Neural-network predictions (not first-principles results)

ML-r2SCAN with HSE06 band edges predicts that oxygen-site phosphorus in Sc₂BaO₄ in Pnma (remark: further charges may be stable) has a (-1/0) charge transition level below the CBM of 2.11 eV.
ML-r2SCAN+rVV10 with HSE06 band edges predicts that magnesium-site aluminum in MgBa₂As₂ in Cmc2₁ (at the chemical potential limit most favorable to the defect) (remark: further charges may be stable) has a charge-state 0 formation energy (E_F at the VB maximum) of 0.98 eV.
ML-r2SCAN predicts that NiMg₈Si₂ in C2/m has an ε_2^inter(0.5 eV) of 35.4.
ML-r2SCAN+U+rVV10 and HSE06 predicts that CsPdI3 in P63cm has an optical reflectivity at photon energies below E_g of 0.127.
ML-r2SCAN+rVV10 predicts that La₃YS₄ in Pm3̄m has an ε_2^inter(3 eV) of 1.60.
ML-r2SCAN shifted to the HSE06 gap gives TiAg₂Se₃ in C2/m a lowest photon energy with direct absorption coefficient α_dir ≥ 10 μm⁻¹ of 1.56 eV.
ML-r2SCAN predicts that SrBa₂O₃ in Fddd has an elastic constant C66 of 42.2 GPa.
ML-r2SCAN predicts that TaGaCa₂O₆ in R3 has an average speed of sound of 3.93 km/s.